Machine-learning estimates, not calculations

compound	method	remark	work of separation [J/m2]
hexagonal Ru(101̄0) on C40 NbGe₂(101̄1)	ML-r²SCAN+rVV10	-	4.09
Pnma PdGe(101) on I41/amd TaBO4(110)	ML-r²SCAN+rVV10	this method failed a lab check: work of separation	0.71
rhombohedral PtTe(0001) on rhombohedral PdCoO₂(011̄2)	ML-r²SCAN+rVV10	-	0.83
tetragonal Th₂N₂Te(101) on trigonal SrMg₂Sb₂(0001)	ML-r²SCAN+rVV10	-	0.89